Source of all values: a machine-learned model estimating the named method's output, not calculations or measurements. Some random noise has been added.

For an overlayer of Cu3Au(111) on C49-structured TiSi2(111) with 3.6 atoms/nm² of Mg at the buried interface (remark: this method has passed no lab check, and failed one on pairs that react), the relaxed film-substrate work of separation expected from estimated r2SCAN+rVV10 is about 2.08 J/m².
For a system consisting of the Pd(001)/PbF2(111) stack with 13.3 Cl atoms per square nanometre between the layers (remark: not checked against measurements), the estimated r2SCAN relaxed separation work (lower of the values for leaving the impurity on the film or on the substrate) is 0.2 J/m².
The table lists the estimated r2SCAN+rVV10 relaxed film-substrate work of separation for Mo(110) on LaScO3(001) with N impurities at 8.6e14 cm⁻² between them (remark: this method failed a lab check: a work of adhesion's change between two substrates) as about 1.7 J/m².
The work of separation that estimated r2SCAN assigns to Sb(0001) deposited over a sheet density of 3.9e14 H atoms per cm² on Ni2Si(100) (remark: not checked against measurements) is 0.8 J/m².
With the estimated r2SCAN+rVV10 functional, the relaxed separation energy per unit area for Au(001)/NaCl(001) with 1/4 ML of O between film and substrate (remark: this method failed a lab check: a work of adhesion's change between two substrates) works out to 0.5 J/m².
For reference, the estimated r2SCAN+rVV10 work of adhesion (energy per area to part the interface into relaxed surfaces, leaving the impurity where the energy is lower) for Pd(111) on polar orthorhombic hafnia-structured HfO2(210) with a sheet density of 1.3e15 Mg atoms per cm² between them (remark: this method failed a lab check: a work of adhesion's change between two substrates) is about 1.5 J/m².
According to estimated r2SCAN, the relaxed film-substrate work of separation for the TiN(001)/LiTaO3(11-20) stack with 7.4 H atoms per square nanometre between the layers (remark: not checked against measurements) equals 0.6 J/m².
Going by estimated r2SCAN+rVV10, the work of separation (relaxed separated slabs minus the joined interface, per unit area, with the impurity on its preferred side) for the interface between Pd(001) and C-terminated WC(0001) containing 8.0 atoms/nm² of Al (remark: this method has passed no lab check, and failed one on pairs that react) should be about 2.8 J/m².
When the Rh(111)/ThO2(111) boundary decorated with 9.2e14 atoms/cm² of S (remark: not checked against measurements) is treated with estimated r2SCAN, the interfacial work of separation is 0.2 J/m².
[estimated r2SCAN+rVV10] The work of separation after relaxation for the Os(0001)/MoN(0001) interface with 10.6 atoms/nm² of S (remark: this method has passed no lab check, and failed one on pairs that react) is 1.0 J/m².
With exchange and correlation described by estimated r2SCAN+rVV10, the relaxed work of separation (cost per unit area of detaching the film, with the impurity on the more favourable face) for Ag(001) on tetragonal zirconia-structured ZrO2(001) with 6.2 C atoms per square nanometre between them (remark: this method failed a lab check: a work of adhesion's change between two substrates) is 0.7 J/m².
This section concerns CuPd(110) on Sr-terminated SrVO3(001) with S impurities at 5.5e14 cm⁻² between them (remark: not checked against measurements), whose relaxed work of separation (impurity left on the energetically preferred surface) in estimated r2SCAN is 0.8 J/m².
The entry for the interface between Au(001) and LiTaO3(10-10) containing 5.7e14 atoms/cm² of B (remark: not checked against measurements) records the estimated r2SCAN relaxed work of separation as about 0.2 J/m².
[estimated r2SCAN] The relaxed separation work (lower of the values for leaving the impurity on the film or on the substrate) for the W(110)/NbB(010) boundary decorated with Cl at 6.0 atoms per nm² (remark: not checked against measurements) is about 0.2 J/m².
With the estimated r2SCAN functional, the relaxed interfacial work of separation for a layer of Cu(111) on a substrate of ZrO2-terminated BaZrO3(001) with 11.4 atoms of Al per square nanometre sandwiched between them (remark: not checked against measurements) works out to about 1.0 J/m².
